| Crystal | Symmetry | Functional | Remark | Highest zone-center phonon [cm⁻¹] |
|---|---|---|---|---|
| CaHf2V2Sn2O14 | I-4m2 | ML-r2SCAN | without LO-TO splitting | 915 |
| La3Ga3Sc2SnO14 | P321 | ML-r2SCANh | without LO-TO splitting | 759 |
| CoGa2SiO6 | R3 | ML-r2SCAN+U | without LO-TO splitting | 763 |
| SrS2 | I4/mcm | ML-r2SCAN+rVV10 | without LO-TO splitting | 475 |